Estimates for ideal, clean interfaces

When P-3m1 ZrTe$_2$(0001)/I4/mmm Sr$_4$P$_2$O(101) is calculated with ML-r²SCAN+rVV10 (remark: this method failed a lab check: work of separation), the work of separation W$_{sep}$ is 0.7 J m⁻².
When P-3m1 Co$_2$AlSi$_2$(11-20)/Pm-3m LaSn$_3$(100) is calculated with ML-r²SCAN+rVV10, the work of separation W$_{sep}$ is 2 J m⁻².
We ran ML-r²SCAN+rVV10 on I4/mcm Ni$_2$B(110)/Cmcm HfTe$_5$(010) and found that its work of separation W$_{sep}$ is 1.8 J m⁻².
When P42/mnm MnF2(110) on P42/mnm SnO2(110) is calculated with ML-r²SCAN+rVV10, the work of separation W$_{sep}$ is 1.9 J m⁻².